At the ML-r²SCAN level, Pd2Ga in Pnma shows a bulk resistivity at room temperature of 15.7 uOhm cm. According to ML-r²SCAN, Y6MgS5 in C2/m has a bulk resistivity at room temperature of 44.6 uOhm cm.